Calculated results with some random noise added

approximate HSE06 gives a nearest-neighbor pair of an yttrium atom occupying a hafnium site and substitutional nitrogen on the oxygen sublattice in monoclinic HfO2 in P21/c a binding energy, neutral complex from neutral partners of 1.6 eV.